ML estimates for known or invented materials (not simulated directly).

When SrAlGaO4 in P4_2/m, no. 84 is calculated with ML-HSE06, the electronic permittivity is 2.90.

When Ti11SiO24 in C2, no. 5 is calculated with ML-HSE06, on the structure from r²SCAN+U, the electronic permittivity is 5.27.

We ran ML-r2SCAN on BaMo2O7 in P2_1, no. 4 and found that its electronic permittivity by r2SCAN is 3.21.

We ran ML-HSE06 on Cs3MnF5 in I4/mcm and found that its electronic permittivity is 2.20.

We ran ML-r2SCAN on LiAlS2 in I-42d, no. 122 and found that its electronic permittivity by r2SCAN is 4.02.

We ran ML-r2SCAN on Ac2TeS2 in Immm, no. 71 and found that its electronic permittivity by r2SCAN is 5.38.

We ran ML-r2SCAN on Cu2BaO4 in I4_1/a, no. 88 and found that its electronic permittivity is 7.92.

When Rb3AlP2 in Ibam is calculated with ML-HSE06, the electronic permittivity is 5.26.